Machine-learning estimates, not calculations

Compound; Theory; Remark; Result
WC-type ZrTe(10-10)/hexagonal NdGa2(10-11); ML-predicted r2SCAN+rVV10; -; work of separation (WoS) 1.05 J/m^2
B2 TbMg(111)/body-centered tetragonal In(001); ML-predicted r2SCAN+rVV10; -; work of separation (WoS) 2.19 J/m^2
Fm-3m Au(111) on I4/mcm Ta2Si(112); ML-predicted r2SCAN+rVV10; -; work of separation (WoS) 3.25 J/m^2
P4132 Nb3Al2C(110) on P-3m1 NiTe2(0001); ML-predicted r2SCAN+rVV10; -; work of separation (WoS) 1.83 J/m^2
P63/mmc Hf(10-11) on Fm-3m Co2MnSn(100); ML-predicted r2SCAN+rVV10; -; work of separation (WoS) 4.89 J/m^2
orthorhombic PbO(100)/trigonal GeO2(10-10); ML-predicted r2SCAN+rVV10; -; work of separation (WoS) 0.97 J/m^2
orthorhombic CaTi2O4(001)/fcc Ag(110); ML-predicted r2SCAN+rVV10; -; work of separation (WoS) 1.51 J/m^2
fcc Ag(110)/hexagonal MoC(10-10); ML-predicted r2SCAN+rVV10; -; work of separation (WoS) 2.36 J/m^2
hexagonal Sr(0001)/cubic SrO(100); ML-predicted r2SCAN+rVV10; this method failed a lab check: work of separation; work of separation (WoS) 0.52 J/m^2
tetragonal BaNb7O9(001)/SiC(110) (F-43m); ML-predicted r2SCAN+rVV10; this method failed a lab check: work of separation; work of separation (WoS) 1.86 J/m^2
tetragonal Pd4S(100)/cubic YPt3(111); ML-predicted r2SCAN+rVV10; -; work of separation (WoS) 3.48 J/m^2
P-3m1 Ag2BaS2(0001) on P4/nmm CaHBr(001); ML-predicted r2SCAN+rVV10; -; work of separation (WoS) 0.36 J/m^2
cubic NiAl(110)/cubic CsPbF3(110); ML-predicted r2SCAN+rVV10; this method failed a lab check: work of separation; work of separation (WoS) 0.83 J/m^2
rock-salt LiI(100)/cubic CrN(100); ML-predicted r2SCAN+rVV10; -; work of separation (WoS) 0.48 J/m^2
cubic SrPd2(100)/perovskite NdScO3(100); ML-predicted r2SCAN+rVV10; this method failed a lab check: work of separation; work of separation (WoS) 1.4 J/m^2
R3m ZrCl2(0001) on F-43m CdS(110); ML-predicted r2SCAN+rVV10; -; work of separation (WoS) 0.25 J/m^2
tetragonal GeO2(100)/trigonal SrMg2N2(10-11); ML-predicted r2SCAN+rVV10; -; work of separation (WoS) 0.99 J/m^2
Fm-3m Ar(100) on P-1 HfZrO4(101) [baddeleyite (-101)]; ML-predicted r2SCAN+rVV10; -; work of separation (WoS) 0.19 J/m^2
I41md NbP(103) on Pm-3m TiIr3(100); ML-predicted r2SCAN+rVV10; -; work of separation (WoS) 4.47 J/m^2
tetragonal CoPt(001)/orthorhombic SiSe2(110); ML-predicted r2SCAN+rVV10; this method failed a lab check: work of separation; work of separation (WoS) 1.26 J/m^2
cubic LuPd(110)/δ-Ni2Si(101); ML-predicted r2SCAN+rVV10; -; work of separation (WoS) 3.36 J/m^2
tetragonal Y2BiO2(001)/perovskite KMgH3(100); ML-predicted r2SCAN+rVV10; this method failed a lab check: work of separation; work of separation (WoS) 0.72 J/m^2
P-6m2 TaN(10-10) on Pm-3m BaSnO3(110); ML-predicted r2SCAN+rVV10; this method failed a lab check: work of separation; work of separation (WoS) 1.92 J/m^2
P-6m2 ZrTe(10-11) on Fd-3m MgCu2(100); ML-predicted r2SCAN+rVV10; -; work of separation (WoS) 2.16 J/m^2
cubic Ba3SnO(110)/fluorite-type NiSi2(110); ML-predicted r2SCAN+rVV10; -; work of separation (WoS) 1.22 J/m^2
orthorhombic Rb2P3(111)/pyrite-type PtAs2(100); ML-predicted r2SCAN+rVV10; -; work of separation (WoS) 0.75 J/m^2
orthorhombic Ru4Si3(001)/chalcopyrite MgGeP2(110); ML-predicted r2SCAN+rVV10; this method failed a lab check: work of separation; work of separation (WoS) 2.51 J/m^2
ZnGa2O4(001)–Sn(100) interface; ML-predicted r2SCAN+rVV10; this method failed a lab check: a work of adhesion's change between two substrates; interfacial cleavage energy 0.76 J/m^2
cubic Nb3Sn(100)/tetragonal ZrSiSe(001); ML-predicted r2SCAN+rVV10; -; work of separation (WoS) 1.74 J/m^2
rhombohedral RbDyO2(0001)/orthorhombic SrGa2Te4(010); ML-predicted r2SCAN+rVV10; -; work of separation (WoS) 1.08 J/m^2
P63/mmc Ti(10-10) on I4/mmm Ca4As2O(001); ML-predicted r2SCAN+rVV10; this method failed a lab check: work of separation; work of separation (WoS) 1.91 J/m^2
fcc Pb(100)/cubic InP(110); ML-predicted r2SCAN+rVV10; this method failed a lab check: work of separation; work of separation (WoS) 0.68 J/m^2